The numbers that follow are not calculations or measurements: all are machine-learned estimates of what the specified method would give. Some random noise has been added.

At the ML-hybrid DFT (HSE06) level, the binding energy of the complex (isolated defects minus complex) for neutral pair from neutral constituents for the complex formed by a W substitutional on Si and a P substitutional on Ge in zinc-blende Si₀.₅Ge₀.₅ (F4̄3m, chemically ordered alloy) is 1.9 eV.
Within the ML-DFT (r2SCAN) approximation, the segregation energy (negative when the best interface site is more stable than a site inside the semiconductor) for an interstitial F atom sitting between the ScCo film and the SiGe (001) surface (remark: an idealized interface) takes the value -1.79 eV.
At the ML-hybrid DFT (HSE06) level, the binding energy (positive if they attract) (between neutral defects) for the complex formed by phosphorus on the cerium site and a cerium-site vacancy in ceria (cerium(IV) oxide) (Fm-3m) is about 2.89 eV.
With exchange and correlation described by ML-hybrid DFT (HSE06), the association energy for neutral pair from neutral constituents (positive = bound) for the Co–Co complex (CoSi–CoSi) in elemental silicon-I is 0.6 eV.
Q: What is the ML-r2SCAN+rVV10 film-substrate work of separation (including relaxation, with the impurity remaining on the surface where it is more stable) for Ag (111) in contact with WB (112) across an interface containing 13.0 B atoms per square nanometre (remark: this method has passed no lab check, and failed one on pairs that react)? A: about 1.7 J/m2.
ML-hybrid DFT (HSE06) puts the Eb for neutral pair from neutral constituents (> 0 is attractive) for the Na_i–Ag_i center in wurtzite beryllium oxide at 1.8 eV.
The binding energy (positive if they attract) (between neutral defects) obtained with ML-hybrid DFT (HSE06) for F(i)-Br(O) in o-hafnium dioxide (Pca21, no. 29) is about 3.9 eV.
[ML-hybrid DFT (HSE06)] The interstitial trapping energy for interstitial Ti held at a vacancy with two Mg on neighbouring lattice sites in Si (remark: all defects neutral) is 1.6 eV.
System: the complex formed by an Al interstitial defect and a N interstitial defect in zinc blende SiGe (No. 216, an ordered alloy); functional: ML-hybrid DFT (HSE06); binding energy of the complex (neutral pair from neutral constituents, energy released on pairing): about 2.51 eV.
The ML-hybrid DFT (HSE06) binding energy (positive if they attract) (between neutral defects) for the arsenic-hafnium pair (As_Ge–Hf_Ge) in diamond-cubic germanium is about 1.07 eV.
